Estimated by a model fitted to DFT

## wurtzite GaN (space group P63mc), Mo in place of one Ga atom next to P in place of one N atom
surrogate HSE06 results
remark: shallow levels aren't counted
+1/0 thermodynamic level (from VBM): 2.48 eV

## cubic GaAs, single Cu interstitial immediately neighbouring the Cl_As substitutional defect
surrogate HSE06 results
remark: shallow levels aren't counted
transition level above valence band (+1/-1): 1.28 eV

## diamond (C), Mg on C's site next to Ti on C's site
ML-HSE06 results
remark: shallow levels aren't counted
position of the +2/+1 level above the VBM: 0.46 eV

## ceria (CeO2), Na on the Ce site beside a Ge_Ce substitution
ML-estimated HSE06 results
remark: shallow levels aren't counted
transition level above valence band (-3/-5): 3.46 eV

## 3C-GaP, Li on Ga's site next to a vacancy of Ga
ML-estimated HSE06 results
remark: shallow levels aren't counted
-2/-3 ionization level above the VBM: 1.26 eV

## zinc-blende SiGe, one Sn atom in place of a host Ge atom immediately neighbouring the Ni interstitial, an ordered alloy
ML-HSE06 results
remark: shallow levels aren't counted
thermodynamic charge transition level (+1/0) from the valence band: 0.1 eV

## rutile SnO2, F-on-O substitution next to one Te atom in place of a host O atom
surrogate HSE06 results
remark: shallow levels aren't counted
transition level above valence band (+7/+5): 0.23 eV

## α-Al2O3, Hf_Al-S_O complex
surrogate HSE06 results
remark: shallow levels aren't counted
thermodynamic charge transition level (+5/+3) from the valence band: 0.2 eV

## rutile TiO2, single Ag atom replacing Ti in the first coordination shell of Sn occupying one Ti site
ML-predicted HSE06 results
remark: shallow levels aren't counted
transition level above valence band (0/-1): 0.59 eV

## bixbyite In2O3, F occupying one O site and substitutional Re on the In site on neighbouring sites
ML-predicted HSE06 results
remark: shallow levels aren't counted
thermodynamic charge transition level (+3/+2) from the valence band: 1.89 eV

## monoclinic ZrO2, interstitial N beside substitutional Al on the Zr sublattice
estimated HSE06 results
remark: shallow levels aren't counted
transition level above valence band (+1/0): 2.52 eV

## α-quartz SiO2, Na_Si substitution next to Sn in place of one Si atom
estimated HSE06 results
remark: shallow levels aren't counted
(-2/-3) level measured from the valence band maximum: 4.12 eV

## zinc-blende ZnS (space group F-43m), O interstitial next to I substituting for S
estimated HSE06 results
remark: shallow levels aren't counted
+1/-1 ionization level above the VBM: 1.38 eV

## monoclinic HfO2, first-neighbour pair formed by the Mg-on-Hf substitution and an extra Na atom between lattice sites
ML-predicted HSE06 results
remark: shallow levels aren't counted
position of the +1/-1 level above the VBM: 0.99 eV

## 4H-SiC (space group P63mc), Mg_Si-F_i pair
ML-HSE06 results
remark: shallow levels aren't counted
transition level above valence band (0/-1): 1 eV

## Hf0.5Zr0.5O2 in hafnia's polar orthorhombic form, with Hf and Zr in alternate (001) planes, nearest-neighbor pair of a Fe interstitial and Ta in place of one Hf atom
estimated HSE06 results
remark: shallow levels aren't counted
transition level above valence band (-3/-5): 5.49 eV

## rhombohedral LaAlO3 (space group R-3c), 1NN complex of Cu occupying one La site with In substituting for La
ML-estimated HSE06 results
remark: shallow levels aren't counted
transition level for +1/0 relative to the VBM: 0.39 eV

## h-BN (space group P63/mmc), P_B substitution beside an Al_B substitution
surrogate HSE06 results
remark: shallow levels aren't counted
transition level above valence band (+2/0): 2.9 eV

## zinc-blende ZnSe (space group F-43m), one Mg atom in place of a host Zn atom as a nearest neighbour of a single Ta atom replacing Zn
ML-HSE06 results
remark: shallow levels aren't counted
E(+1/0) − E_VBM: 2.25 eV

## quartz-type GeO2, complex of P in place of one Ge atom and a Cl atom at an interstitial site
surrogate HSE06 results
remark: shallow levels aren't counted
ε(+1/0) above the valence band maximum: 2.86 eV

## zinc-blende CdTe (space group F-43m), silicon substituting for cadmium next to a Zr_Cd substitution
estimated HSE06 results
remark: shallow levels aren't counted
transition level above valence band (+4/+2): 0.7 eV

## wurtzite AlN, interstitial nitrogen beside silicon on the nitrogen site
ML-HSE06 results
remark: shallow levels aren't counted
transition level above valence band (0/-1): 3.71 eV

## rock-salt MgO, complex of S at an O site and a Te_O substitution
estimated HSE06 results
remark: shallow levels aren't counted
+3/+2 charge-state transition energy above the VBM: 0.63 eV

## diamond cubic Si, defect pair of substitutional Ti and vanadium in an interstitial position
ML-predicted HSE06 hybrid DFT results
remark: shallow levels aren't counted
trap level Et − Ev (+/0): 1 eV